Estimates for ideal, clean interfaces

{"formula": "HfN(100) with a Ti₃O(10-11) overlayer", "xc": "ML-estimated r2SCAN+rVV10", "interfacial work of separation [J m-2]": 2.65}
{"formula": "TiB₂(0001) with a LaRu₂(110) overlayer", "xc": "ML-estimated r2SCAN+rVV10", "interfacial work of separation [J m-2]": 5.81}
{"formula": "HoNiSb(110) with a HgCdTe₂(100) [zincblende (110)] overlayer", "xc": "ML-estimated r2SCAN+rVV10", "interfacial work of separation [J m-2]": 1.54}
{"formula": "P63/mmc Be(0001) on Pm-3m SrTl(111)", "xc": "ML-estimated r2SCAN+rVV10", "interfacial work of separation [J m-2]": 1.75}
{"formula": "Ge(100) with a V(110) overlayer", "xc": "ML-estimated r2SCAN+rVV10", "remark": "this method failed a lab check: work of separation", "interfacial work of separation [J m-2]": 2.95}
{"formula": "BaF₂(111) with a MgCu₂(111) overlayer", "xc": "ML-estimated r2SCAN+rVV10", "remark": "this method failed a lab check: work of separation", "interfacial work of separation [J m-2]": 0.74}
{"formula": "Zr₃O(11-23) with a CuAu(001) overlayer", "xc": "ML-estimated r2SCAN+rVV10", "interfacial work of separation [J m-2]": 3.78}
{"formula": "YCuS₂(001) with a BaO₂H₂(001) overlayer", "xc": "ML-estimated r2SCAN+rVV10", "interfacial work of separation [J m-2]": 0.58}
{"formula": "Cr₂AlC(10-10) with a Hf(0001) overlayer", "xc": "ML-estimated r2SCAN+rVV10", "interfacial work of separation [J m-2]": 3.29}
{"formula": "P4/mmm TaRu(101) on P-3m1 Er2O2Se(01-11)", "xc": "ML-estimated r2SCAN+rVV10", "remark": "this method failed a lab check: work of separation", "interfacial work of separation [J m-2]": 2}
{"formula": "MnIr(112) with a Sc₃InN(110) overlayer", "xc": "ML-estimated r2SCAN+rVV10", "interfacial work of separation [J m-2]": 3.13}
{"formula": "Cmcm CrB(111) on P63/mmc WB2(0001)", "xc": "ML-estimated r2SCAN+rVV10", "interfacial work of separation [J m-2]": 5.93}